According to ML-PBEsol, a neutral Pd monovacancy in GdPdPt2 (space group R-3m) (Pd-rich conditions) has a formation energy of 1.28 eV. At the ML-r2SCAN level, a neutral Co monovacancy in Mn3Co5 (space group Cmmm) (Co-rich conditions) shows a formation energy of 1.98 eV. According to ML-r2SCAN+U, a neutral Si monovacancy in Zr3SiO3 (space group C2/m) (Si-rich conditions) has a formation energy of 2.35 eV. According to ML-r2SCAN, a neutral O vacancy in Fr2Pb6W3O17 (space group P1) (O-rich) has a formation energy of 2.83 eV. At the ML-r2SCAN level, a neutral Y vacancy in YSe2As2 (space group I4/mmm) (Y-rich) shows a formation energy of 5.35 eV. According to ML-r2SCAN, a neutral Sn monovacancy in Hf3SnC2 MAX phase (Sn-rich conditions) has a formation energy of 2.20 eV. According to ML-r2SCAN+U, a neutral O monovacancy in Cr(OH)Cl2 (space group C2/c) (O-rich conditions) has a formation energy of 3.99 eV. At the ML-r2SCAN level, a neutral La monovacancy in La2Pt4In3 (space group Cmce) (La-rich conditions) shows a formation energy of 3.53 eV.